Estimated by a model fitted to DFT

formula & symmetry & system & method & result \\
\hline
beta-Si3N4 & P63/m & Nb_Si-Zr_Si & ML-predicted HSE06 & E_b for (Nb_Si–Zr_Si) (q = 0) from Nb_Si (q = 0) + Zr_Si (q = 0) (energy cost of separating the pair) 0.41 eV \\
wurtzite ZnO & P63mc & Ga on O's site next to interstitial Na & ML-estimated HSE06 & E_b for (Ga_O–Na_i) (q = +2) from Ga_O (q = +1) + Na_i (q = +1) (energy cost of separating the pair) -0.11 eV \\